Estimates for ideal, clean interfaces

ML-r2SCAN+rVV10 predicts that monoclinic MoO2(10-1) deposited on NbTe4(111) has a work of separation of 0.43 J/m^2.
ML-r2SCAN+rVV10 gives Fm-3m HfB12(110) on F-43m ZnS(100) (remark: this method failed a lab check: work of separation) a work of separation of 1.94 J/m^2.
ML-r2SCAN+rVV10 predicts that Sc2S3(001) deposited on RbNdO2(0001) has a work of separation of 0.39 J/m^2.
ML-r2SCAN+rVV10 gives PdSb2(100) deposited on cubic ZnS(110) (remark: this method failed a lab check: work of separation) a work of separation of 0.46 J/m^2.
ML-r2SCAN+rVV10 predicts that Mg(10-11) deposited on Pt3Si(11-1) has a work of separation of 3.16 J/m^2.
ML-r2SCAN+rVV10 predicts that Li(100) deposited on TaSi2(10-10) has a work of separation of 2.07 J/m^2.
ML-r2SCAN+rVV10 gives I4/mcm Ir3Si(101) on P-3m1 Pr2O2S(0001) (remark: this method failed a lab check: work of separation) a work of separation of 1.69 J/m^2.
ML-r2SCAN+rVV10 gives FePd(101) deposited on Cu2S(102) (remark: this method failed a lab check: work of separation) a work of separation of 1.63 J/m^2.
ML-r2SCAN+rVV10 predicts that Ru7B3(0001) deposited on AlP(111)B (remark: this method failed a lab check: work of separation) has a work of separation of 3.81 J/m^2.
ML-r2SCAN+rVV10 predicts that Ba2PCl(0001) deposited on trigonal La2O3(0001) has a work of separation of 0.39 J/m^2.
ML-r2SCAN+rVV10 predicts that InSe(0001) (P-6m2) deposited on LaOS(110) has a work of separation of 0.38 J/m^2.
ML-r2SCAN+rVV10 predicts that Pnnm OsP2(010) on I4/m Ga2Te5(100) has a work of separation of 0.96 J/m^2.
ML-r2SCAN+rVV10 predicts that P63/mmc Hf(0001) on Fm-3m Co2MnSn(111) has a work of separation of 4.81 J/m^2.
ML-r2SCAN+rVV10 gives Si(111) deposited on RbTmO2(10-14) a work of separation of 1.35 J/m^2.
ML-r2SCAN+rVV10 predicts that V(100) deposited on PdGe(011) has a work of separation of 3.08 J/m^2.
ML-r2SCAN+rVV10 gives ZrSi(111) deposited on Ca4As2O(101) (remark: this method failed a lab check: work of separation) a work of separation of 1.23 J/m^2.